Estimates for ideal, clean interfaces

| compound | functional | remark | work of separation [J/m^2] |
|---|---|---|---|
| P6$_{2}$22 niobium digermanide (10$\bar{1}$1)/Pm$\bar{3}$m YbPd(110) | ML-predicted r2SCAN+rVV10 | - | 2.61 |
| P4$_{2}$/mnm zinc fluoride (110)/Pm$\bar{3}$m Na$_{3}$OCl(110) | ML-predicted r2SCAN+rVV10 | - | 0.69 |
| Fm$\bar{3}$m gold(111)/P6/mmm SrPd$_{5}$(10$\bar{1}$0) | ML-predicted r2SCAN+rVV10 | - | 2.59 |
| Pm$\bar{3}$m Ti$_{3}$AlN(110)/C2/m Gd$_{3}$BiO$_{3}$(100) | ML-predicted r2SCAN+rVV10 | this method failed a lab check: work of separation | 2.86 |
| P21/m ZrSe3(001) on P42/nmc ZrO2(001) | ML-predicted r2SCAN+rVV10 | - | 0.33 |
| Fm$\bar{3}$m rhodium(111)/Fm$\bar{3}$m potassium hydride (100) | ML-predicted r2SCAN+rVV10 | this method failed a lab check: work of separation | 1.35 |
| I4/mcm Ta$_{2}$Ni(110)/Pa$\bar{3}$ ruthenium diselenide (100) | ML-predicted r2SCAN+rVV10 | this method failed a lab check: work of separation | 3.45 |
| Fm$\bar{3}$m strontium fluoride (111)/R$\bar{3}$ zinc hexafluorostannate (01$\bar{1}$2) | ML-predicted r2SCAN+rVV10 | - | 0.49 |